Estimates for ideal, clean interfaces

With surrogate r2SCAN+rVV10, we obtain for Fm-3m PtIn2(111) on P21 Te2O5(100) (remark: this method failed a lab check: work of separation) a work of separation of 1.9 J/m².

Calculations on I41/amd YSi2(103) on P63/mmc Pm(0001) with surrogate r2SCAN+rVV10 yield a work of separation of 2.3 J/m².

With surrogate r2SCAN+rVV10, we obtain for a film of cubic MgAg(110) on cubic Na2O(110) (remark: this method failed a lab check: work of separation) a work of separation of 1.2 J/m².

With surrogate r2SCAN+rVV10, we obtain for a film of monoclinic Co2Al9(001) on cubic PtIn2(110) a work of separation of 2.3 J/m².

Calculations on Fd-3m C(100) on Fd-3m Gd2Ti2O7(100) with surrogate r2SCAN+rVV10 yield a work of separation of 1.5 J/m².

With surrogate r2SCAN+rVV10, we obtain for Pm-3m ThRh3(110) on P63/mcm Zr5Al3C(10-10) a work of separation of 4.8 J/m².

Calculations on Pnnm CuSe2(010) on Pm-3m K3OI(100) with surrogate r2SCAN+rVV10 (remark: this method failed a lab check: work of separation) yield a work of separation of 0.9 J/m².

Calculations on a film of cubic VH2(111) on hexagonal YSi2(11-20) with surrogate r2SCAN+rVV10 yield a work of separation of 1.6 J/m².

Calculations on Al(001) on a CoSi2(110) (fluorite structure) substrate with surrogate r2SCAN+rVV10 (remark: this method has passed no lab check, and failed one on pairs that react) yield a work of separation of 2.7 J/m².

Calculations on a film of hexagonal LaCu2(0001) on cubic Al(111) with surrogate r2SCAN+rVV10 yield a work of separation of 2.6 J/m².

With surrogate r2SCAN+rVV10, we obtain for a film of hexagonal WS2(0001) on cubic CdS(100) a work of separation of 0.3 J/m².

With surrogate r2SCAN+rVV10, we obtain for Ca(001) on a ZnWO4(010) (wolframite structure) substrate (remark: this method failed a lab check: a work of adhesion's change between two substrates) a work of separation of 1.9 J/m².